Machine-learning estimates, not calculations

- wurtzite GaN, nearest-neighbour configuration of a single Ta atom replacing Ga and O on the N sublattice: surrogate HSE06 (remark: shallow levels aren't counted) location of ε(+3/+2) above the valence band edge 1.74 eV
- m-HfO2, first-neighbour pair formed by the V_O defect and the I-on-O substitution: ML-HSE06 (remark: shallow levels aren't counted) -2/-3 ionization level above the VBM 5.61 eV
- alpha-Al2O3 (R-3c), one P atom in place of a host O atom and Ge occupying one Al site side by side: estimated HSE06 (remark: shallow levels aren't counted) E(+1/0) − E_VBM 2.76 eV
- silicon, nearest-neighbour configuration of one Cr atom in an interstitial position and the P_Si substitutional defect: ML-estimated HSE06 (remark: shallow levels aren't counted) +2/+1 thermodynamic level (from VBM) 0.57 eV
- wurtzite AlN, Ge_Al substitutional defect directly beside interstitial Co: ML-predicted HSE06 (remark: shallow levels aren't counted) ε(-1/-2) above the valence band maximum 5.41 eV
- 4H-SiC, Si occupying one C site next to Mg occupying one Si site: ML-predicted HSE06 (remark: shallow levels aren't counted) transition level for +2/0 relative to the VBM 0.92 eV
- C (Fd-3m), complex of a single W atom replacing C and one Li atom in an interstitial position at nearest-neighbour separation: estimated HSE06 (remark: shallow levels aren't counted) transition level above valence band (+1/0) 3.43 eV